These calculated values have been blurred a little, so none is exact

{"formula": "α-Al2O3", "case": "N on O's site next to interstitial Cu", "xc": "approximate HSE06", "binding energy, neutral complex from neutral partners [eV]": 5.79}
{"formula": "monoclinic ZrO2", "case": "missing O atom beside a C atom occupying an O site", "xc": "approximate HSE06", "binding energy (positive if they attract) (C_O(-2) + v_O(0) → C_O–v_O(-2)) [eV]": 0.09}
{"formula": "4H-SiC", "case": "substitutional Cl on the C sublattice beside substitutional C on the Si sublattice", "xc": "approximate HSE06", "remark": "C_Si–Cl_C(-1) can rearrange into a lower defect; C_Si–Cl_C can rearrange into a lower defect", "binding energy of the complex formed via C_Si(0) + Cl_C(-1) → C_Si–Cl_C(-1) [eV]": 2.64}
{"formula": "wurtzite GaN", "case": "Ga vacancy beside a F_N substitution", "xc": "approximate HSE06", "complex binding energy with E_F at the valence band's top [eV]": 1.19}